According to ML-HSE, amorphous La-Si-O (cation ratio La:Si = 67:33) (remark: a learned potential made the glass) has an estimated gap with tail states of 5.39 eV.